These notes report only estimates from a machine-learned model of what the named methods would give, not calculations or measurements. Some random noise has been added.

What does surrogate r2SCAN give for the relaxed work of separation (cost per unit area of detaching the film, with the impurity on the more favourable face) of Ni(001)/MgO(001) (rock salt structure) with 1.4e15 atoms/cm² of B between film and substrate (remark: not checked against measurements)? 1.1 J/m2.
Next is the La(111)-on-B-ended CuAl2-type Ta2B(001) interface carrying Cl at an areal density of 4.5 nm^-2 (remark: this method has passed no lab check, and failed one on pairs that react), where surrogate r2SCAN+rVV10 puts the relaxed separation work at about 2.1 J/m2.
With the surrogate r2SCAN+rVV10 functional, the film-substrate work of separation (including relaxation, with the impurity remaining on the surface where it is more stable) for the Cu(111)/Pd2Si(0001) (Fe2P structure) junction incorporating 11.1 atoms/nm² of C (remark: this method has passed no lab check, and failed one on pairs that react) works out to 1.7 J/m2.
Question: For Ru(0001) on BaO-ended cubic perovskite-type BaZrO3(001) with 1.2e15 H atoms per square centimetre where the two meet (remark: this method failed a lab check: a work of adhesion's change between two substrates), what is the interfacial work of separation (both surfaces relaxed, impurity retained by the one that binds it more strongly) in surrogate r2SCAN+rVV10? Answer: about 0.8 J/m2.
For a system consisting of the Pb(001)-on-LaB6(111) (calcium hexaboride structure) interface carrying Mn impurities at 1.3e15 cm⁻² (remark: not checked against measurements), the surrogate r2SCAN interfacial work of separation (both surfaces relaxed, impurity retained by the one that binds it more strongly) is about 2.09 J/m2.
The work of separation after relaxation obtained with surrogate r2SCAN+rVV10 for a film of W(110) on tungsten carbide-type TaN(10-10) with an amount of Cl equivalent to 0.17 ML at the interface (remark: this method has passed no lab check, and failed one on pairs that react) is about 0.5 J/m2.
[surrogate r2SCAN+rVV10] The relaxed work of separation (impurity left on the energetically preferred surface) for the Ag(001)/PdCoO2(01-12) (delafossite structure) boundary decorated with 0.30 ML of F (remark: this method has passed no lab check, and failed one on pairs that react) is 1.58 J/m2.
The entry for TiN(001) on sinoite-type Si2N2O(110) with an amount of Al equivalent to 1/2 ML where the two meet (remark: not checked against measurements) records the surrogate r2SCAN interfacial work of separation as 1.3 J/m².
Within the surrogate r2SCAN approximation, the relaxed separation energy per unit area for Ca(111) on C-ended WC(0001) (tungsten carbide structure) with B at 0.86 monolayer coverage between them (remark: not checked against measurements) takes the value 3.37 J/m2.
If you need the relaxed separation energy per unit area for the Bi(0001)/Ta2C(01-12) (anti-CdI2 structure) boundary decorated with H at an areal density of 8.8 nm^-2 (remark: this method has passed no lab check, and failed one on pairs that react), surrogate r2SCAN+rVV10 gives 0.8 J/m².
Within the surrogate r2SCAN approximation, the relaxed adhesion energy (work per area to split the interface, minimized over which surface keeps the impurity) for Nb(110) on β-YF3-type YF3(010) with S impurities at 7.2e14 cm⁻² between them (remark: not checked against measurements) takes the value 0.1 J/m².
The interfacial work of separation (both surfaces relaxed, impurity retained by the one that binds it more strongly) obtained with surrogate r2SCAN+rVV10 for Rh(111)/Hf-ended orthorhombic perovskite-type SrHfO3(101) with H at 1/2 monolayer coverage between film and substrate (remark: this method failed a lab check: a work of adhesion's change between two substrates) is 1.2 J/m².
Surrogate r2SCAN+rVV10 | an interface holding 9.8e14 N atoms per square centimetre between Ag(111) and TaN-ended Ta2N(11-21) (ε-Fe2N structure) (remark: this method has passed no lab check, and failed one on pairs that react) | relaxed separation energy per unit area | 0.9 J/m2
For reference, the surrogate r2SCAN relaxed adhesion energy (work per area to split the interface, minimized over which surface keeps the impurity) for the Sn(100)/SrO(110) (rock salt structure) boundary decorated with C at 11.6 atoms per nm² (remark: not checked against measurements) is about 0.1 J/m2.
